| formula | symmetry | case | method | phonon thermal diffusivity D_ph [mm²/s] |
|---|---|---|---|---|
| ZnLiPS | C2/m | calculated at 300 K | ML-DFT-r2SCAN | 2.13 |